Surrogate-model predictions

Pmmn TaNi3(010) with a P4/nmm TaMoN(001) overlayer was studied in ML-predicted r2SCAN+rVV10, where its work of separation equals 3.68 J/m².